# Estimates from a network trained on simulations for known or invented materials

- ordered SrSi3.5Ge2.5Pd2W2 in P2/m: ML-r2SCAN density 8.21 g/cm³